Machine-learning estimates, not calculations

* 3C-silicon carbide (F-43m, cubic), zirconium–chromium defect pair (Zr_C–Cr_i): estimated HSE06 hybrid DFT pairing energy ((Zr_C-Cr_i)^{+1} formed from Zr_C^{0} + Cr_i^{+1}, positive means attraction) 0.89 eV
* alpha-aluminum oxide, sodium–vacancy defect pair (Na_Al–V_Al): surrogate HSE06 hybrid DFT pairing energy (neutral pair from neutral constituents, positive means attraction) 2.16 eV
* monoclinic HfO2 (P21/c), Mo on Hf's site next to interstitial Cu: ML-HSE06 hybrid DFT pairing energy (Fermi level at the host's own trapped hole's level, positive means attraction) -1.25 eV